Ca<sub>4</sub>CdO<sub>5</sub> (I4/m, no. 87), (100)-oriented surface by ML-r2SCAN -> r²SCAN adsorption energy of H<sub>2</sub>O -0.8 eV
Na2LiAs (Cmcm), (100) surface by an ML model of the study of adsorption in HSE06+D4 (starting from r²SCAN's structures) -> energy of adsorption of CO from the D4-corrected HSE06 hybrid functional -0.4 eV